Machine-learning estimates, not calculations

According to ML-estimated HSE06, interstitial W atoms in charge state +1 in 4H-SiC has a migration barrier of 2.5 eV.